Estimates for ideal, clean interfaces

1. Y<sub>4</sub>C<sub>5</sub>(110)/IrO<sub>2</sub>(101) stack: estimated r2SCAN+rVV10 ideal work of separation 3.37 J m-2
2. AgScSe<sub>2</sub>(0001)/InGaO<sub>3</sub>(0001) stack: estimated r2SCAN+rVV10 ideal work of separation 0.72 J m-2